# Values estimated by a neural network for known or invented materials (not simulated directly)

With an ML model of the study of a defect (r2SCAN+rVV10, against HSE06's band edges), we obtain for the Cr<sub>Ga</sub> defect in Ga7 Te10 [#155] (remark: further charges may be stable) a defect formation energy (DFE) with E<sub>F</sub> at the center of the band gap, under defect-favoring growth conditions of 1.10 eV. Calculations on VCoIn [I4mm] with ML-r2SCAN yield a G of 63 GPa. Calculations on MgGeP<sub>2</sub> (001) [I-42d]/AgAlS<sub>2</sub> (101) [I-42d] with ML-r2SCAN+rVV10 (remark: this method failed a lab check) yield a work of interfacial separation of 1.19 J/m^2. Calculations on GaAs (110) with an Ir<sub>2</sub>P overlayer with ML-r2SCAN yield an interface energy of 0.88 J/m^2. Calculations on the (102) surface of As1 O1 Y1 Zn1 [#129] with ML-r2SCAN yield an ionization energy of 3.83 eV. Calculations on Ir4 Si1 Te7 [#12] with ML-r2SCAN yield a plasma energy of 1.81 eV. With ML-r2SCAN+rVV10, we obtain for bilayer ZnIn<sub>2</sub>Se<sub>4</sub> (remark: this method failed a lab check) an interlayer separation energy of 0.340 J/m^2. With ML-r2SCAN+rVV10, we obtain for B1 F7 O1 S1 [#160] a K<sub>0</sub> of 12.5 GPa.